Surrogate-model predictions

Crystal, Symmetry, Case, Functional, Binding energy (positive = bound) for La_Zr (q = 0) + Zn_Zr (q = +1) -> (La_Zr-Zn_Zr) (q = +1) [eV]
HfZrO₄, "Pc, No. 7", "La–Zn defect pair (La_Zr–Zn_Zr), ordered alloy phase", ML-estimated HSE06, 1.09